Estimated by a model fitted to DFT

Q: What does estimated r2SCAN+rVV10 give for Fm-3m PrH2(110) on top of Pcca BiGaO3(001) (remark: this method failed a lab check: work of separation)?
A: The work of separation (WoS) is 1.5 J m⁻².

Task: estimate the estimated r2SCAN+rVV10 result for Cmcm Pd3Te2(110) on top of P-3m1 La2O3(0001) (remark: this method failed a lab check: work of separation).
Answer: work of separation (WoS) 0.8 J m⁻²

Q: What does estimated r2SCAN+rVV10 give for P-31m Ta2N(0001) on top of Pm-3m YbIn(100)?
A: The work of separation (WoS) is 3.3 J m⁻².

Task: estimate the estimated r2SCAN+rVV10 result for P-43m Cu3TaSe4(100) on top of C2/m Al2O3(100).
Answer: work of separation (WoS) 0.5 J m⁻²

Task: estimate the estimated r2SCAN+rVV10 result for Ama2 Sr2GeSe4(100) on top of Pnma YAlO3(001).
Answer: work of separation (WoS) 0.7 J m⁻²

Q: What does estimated r2SCAN+rVV10 give for Pm-3n Nb3Ge(100) on top of I4/mmm Sr2TiO4(001) (remark: this method failed a lab check: work of separation)?
A: The work of separation (WoS) is 1.5 J m⁻².

Task: estimate the estimated r2SCAN+rVV10 result for Pm-3n Mo3Ga(100) on top of P42/mnm TaO2(100).
Answer: work of separation (WoS) 2.6 J m⁻²

Task: estimate the estimated r2SCAN+rVV10 result for Pm-3m ZrRh3(110) on F-43m CdTe(110) (remark: this method failed a lab check: work of separation).
Answer: work of separation (WoS) 2 J m⁻²

Q: What does estimated r2SCAN+rVV10 give for Pm-3m PrHg(100) on top of R-3m RbNdSe2(10-14) (remark: this method failed a lab check: work of separation)?
A: The work of separation (WoS) is 1.1 J m⁻².

Task: estimate the estimated r2SCAN+rVV10 result for Fd-3m TiW(110) [bcc (110)] on top of Pmn21 TaIrTe4(001).
Answer: work of separation (WoS) 1.6 J m⁻²

Task: estimate the estimated r2SCAN+rVV10 result for Pm-3m TbHg(100) on P6/mmm YSi2(10-11).
Answer: work of separation (WoS) 2.3 J m⁻²

Q: What does estimated r2SCAN+rVV10 give for Fm-3m YH2(111) on top of Imma Ca3GeO(011) (remark: this method failed a lab check: work of separation)?
A: The work of separation (WoS) is 1.5 J m⁻².

Task: estimate the estimated r2SCAN+rVV10 result for Cmcm Hf3AlN(001) on Fm-3m Pd(111).
Answer: work of separation (WoS) 4.8 J m⁻²

Task: estimate the estimated r2SCAN+rVV10 result for C2/m Ni3Sn4(100) on top of Cmcm La3TaO7(001) (remark: this method failed a lab check: work of separation).
Answer: work of separation (WoS) 1.2 J m⁻²

Q: What does estimated r2SCAN+rVV10 give for P42/mnm MoO2(101) on top of Pmmn Cu3Al(001)?
A: The work of separation (WoS) is 2.1 J m⁻².

Task: estimate the estimated r2SCAN+rVV10 result for P21/c Pd7Se2(10-1) on top of Pm-3m TmMg(100).
Answer: work of separation (WoS) 4.2 J m⁻²

Q: What does estimated r2SCAN+rVV10 give for Pnnm FeAs2(010) on R-3m Al4C3(0001)?
A: The work of separation (WoS) is 0.6 J m⁻².

Task: estimate the estimated r2SCAN+rVV10 result for Pnma GeSe(001) on top of Pm-3m Na3OCl(110).
Answer: work of separation (WoS) 0.7 J m⁻²

Task: estimate the estimated r2SCAN+rVV10 result for I4/mcm TiSb2(101) on top of P63/mmc Ti(10-10).
Answer: work of separation (WoS) 3.3 J m⁻²

Q: What does estimated r2SCAN+rVV10 give for C2/m Ni3Sn4(100) on top of R-3m Y2C(0001)?
A: The work of separation (WoS) is 2.9 J m⁻².

Q: What does estimated r2SCAN+rVV10 give for P4/mbm Hf3Si2(111) on top of Cmcm SrSn(001)?
A: The work of separation (WoS) is 1.7 J m⁻².

Task: estimate the estimated r2SCAN+rVV10 result for Fm-3m Ni(111) on P63/mmc AgAlO2(11-20) (remark: this method failed a lab check: work of separation).
Answer: work of separation (WoS) 1.7 J m⁻²

Q: What does estimated r2SCAN+rVV10 give for C2/m TiO(20-1) on top of Fm-3m MgO(100) (remark: this method failed a lab check: work of separation)?
A: The work of separation (WoS) is 2.2 J m⁻².

Task: estimate the estimated r2SCAN+rVV10 result for R-3m Ti5Al2C3(0001) on top of P63/mmc Ti(10-11).
Answer: work of separation (WoS) 4.2 J m⁻²